Estimated by a model fitted to DFT

With ML-predicted r2SCAN+rVV10, we obtain for I4/mmm HfH2(112) on P42/nmc ZrO2(001) (remark: this method failed a lab check: work of separation) an ideal work of separation of 1.94 J m⁻².